ML estimates for materials that may not exist (not first-principles results)

monolayer Sb2Te3/Ti2CCl2 interface by ML-r2SCAN+rVV10 → Wad (unrelaxed) 0.2 J/m²
monolayer Bi2Se3/Rh(100) interface by ML-r2SCAN+rVV10 → Wad (unrelaxed) 3.7 J/m²
monolayer WSSe (Se side down)/Rh(111) interface by ML-r2SCAN+rVV10 → Wad (unrelaxed) 1.2 J/m²
monolayer WSe2/Cu(100) interface by ML-r2SCAN+rVV10 → Wad (unrelaxed) 0.9 J/m²
monolayer SnSe2/RuAl(110) interface by ML-r2SCAN+rVV10 → Wad (unrelaxed) 4.9 J/m²
monolayer phosphorene/ZrN(100) interface by ML-r2SCAN+rVV10 → Wad (unrelaxed) 1.4 J/m²
monolayer PtS2/NiTe2 interface by ML-r2SCAN+rVV10 → Wad (unrelaxed) 0.3 J/m²
monolayer GaS on AuAl2(111) by ML-r2SCAN+rVV10 → Wad (unrelaxed) 0.3 J/m²
monolayer WS2/Ru(0001) interface by ML-r2SCAN+rVV10 → Wad (unrelaxed) 1.5 J/m²
monolayer Bi2Se3/CuZn(110) interface by ML-r2SCAN+rVV10 → Wad (unrelaxed) 1.0 J/m²
monolayer arsenene on Mg(0001) by ML-r2SCAN+rVV10 → Wad (unrelaxed) 0.5 J/m²
monolayer MoSe2 on NbSe2 by ML-r2SCAN+rVV10 → Wad (unrelaxed) 0.3 J/m²
monolayer BiOBr/Td-WTe2 interface by ML-r2SCAN+rVV10 → Wad (unrelaxed) 0.2 J/m²
monolayer BiOBr/TiC(100) interface by ML-r2SCAN+rVV10 → Wad (unrelaxed) 0.3 J/m²
monolayer antimonene/CuZn(110) interface by ML-r2SCAN+rVV10 → Wad (unrelaxed) 0.9 J/m²
monolayer MoS2/TiS2 interface by ML-r2SCAN+rVV10 → Wad (unrelaxed) 0.3 J/m²
monolayer phosphorene/Rh(111) interface by ML-r2SCAN+rVV10 → Wad (unrelaxed) 3.8 J/m²
monolayer GaTe/IrTe2 interface by ML-r2SCAN+rVV10 → Wad (unrelaxed) 0.3 J/m²
monolayer BiOCl on Al(111) by ML-r2SCAN+rVV10 → Wad (unrelaxed) 0.3 J/m²
monolayer MoSSe (Se side down)/RhTe2 interface by ML-r2SCAN+rVV10 → Wad (unrelaxed) 0.3 J/m²
monolayer SnSe/Ti3C2Cl2 interface by ML-r2SCAN+rVV10 → Wad (unrelaxed) 0.3 J/m²
monolayer α-In2Se3 (tetrahedral In down)/Co(0001) interface by ML-r2SCAN+rVV10 → Wad (unrelaxed) 2.0 J/m²
monolayer SnS/TaS2 interface by ML-r2SCAN+rVV10 → Wad (unrelaxed) 0.4 J/m²
monolayer ZrSe3/TiS2 interface by ML-r2SCAN+rVV10 → Wad (unrelaxed) 0.3 J/m²